Estimates, from a fitted model

For each compound: ML-estimated polycrystalline bulk modulus [GPa]; ML-estimated average atomic volume [Å³]; ML-estimated hardness [HV]
Sn₀.₆₉₈Pd₀.₈₉₂Au₀.₂₈₇Y₀.₁₂₃ 123, 18.5, 489
Mo2C0.98Ni0.02 312, 12.2, 1403
V₀.₇Al₀.₃ (Im3̄m) 142, 14.3, 546
Ag1 Pt1 S6 Te1 39.1, 22, 186
Cr9 N5 Si4 201, 10.4, 997
La6 P17 Pt6 (I4̄3m) 138, 19.2, 723
BaCe₀.₉Y₀.₁O₂.₉₂₅ 107, 16.9, 649
Tb2Pt2O7 214, 12.1, 1303
Hf2 In2 O7 (Fm3̄m) 201, 12.1, 1340
Al4 Li5 Na2 29.9, 19.4, 187
LaNi₂P₀.₄Ge₁.₆ 115, 16.9, 550
Ga1 Zn1 68, 16.9, 198
O1 Sb1 37.7, 18.1, 309
B2 C1 Mn2 Y1 155, 11.0, 1317
Lu2 Zr1 57, 27, 125
As3 F21 In4 15.1, 15.5, 183
Co₃Cu₀.₇₅Pd₀.₂₅N₀.₉₂ 207, 10.7, 616
Ba₀.₆Sr₀.₄CeGe₃O₉ (P6̄c2) 98, 14.9, 699
B5 F21 Nd2 35.0, 13.0, 319
Ca1 F3 K1 50, 16.8, 92
C1 Mn1 Zr3 137, 17.2, 857
Ca₅P₃O₁₀.₈₁F₂.₁₉H₀.₀₂₅ 90, 12.3, 461
Fe2CoSn 150, 13.4, 431
CuZn(CO3)2 109, 9.6, 587
VI2.82F0.18 15.5, 33, 149
Nd2 P17 52, 20, 585
Rb2Mg3I4O12F4 29.8, 16.0, 298
Re3 Sb4 (C2/m) 110, 21, 525
Al1 Gd1 Ni4 139, 14.1, 653
Co1 Ge5 Y1 98, 18.0, 535
Ti3SnSi2 130, 16.5, 990
AgGeY 93, 20, 403